ML-r2SCAN+rVV10 gives the (001) surface of HgIn4Te2S (P2/m) a tensile surface stress averaged over directions of 0.28 N/m. ML-DFT-r2SCAN gives the (001) surface of YWN3 (P21/m) a tensile surface stress averaged over directions of 2.52 N/m. ML-DFT-r2SCAN gives the (010) Ba3Ir7P4 surface (C2/m, no. 12) a tensile surface stress averaged over directions of 1.35 N/m. ML-DFT-r2SCAN gives the (11-1) surface of Na2PbO2 (C2/c) a tensile surface stress averaged over directions of 0.28 N/m. ML-DFT-r2SCAN predicts that the (110) Al2Pd surface (Fm-3m, no. 225) has a tensile surface stress averaged over directions of 0.23 N/m. ML-r2SCAN+U gives the (10-12) FeO6PtTa surface (P-31c, no. 163) a tensile surface stress averaged over directions of 1.24 N/m. ML-DFT-r2SCAN gives the (100) IrLaTi surface (P213, no. 198) a tensile surface stress averaged over directions of 1.21 N/m. ML-DFT-r2SCAN predicts that the (101) AuMg surface (P4/mmm, no. 123) has a tensile surface stress averaged over directions of 1.28 N/m.